# Neural-network predictions for known or invented materials (not simulated directly)

At the ML-r2SCAN+rVV10 level, cubic MgAl2O4(111) on a cubic CuBr(110) substrate (remark: this method failed a lab check) shows a work of separation of 1.46 J/m².